Rough figures, taken from calculations and perturbed at random

Formula  Space group  System  Functional  Defect-pair binding energy for C_B(-1) + Si_B(+1) → C_B–Si_B(0) [eV]
BN  F-43m  C_B-Si_B complex  approximate HSE06  2.22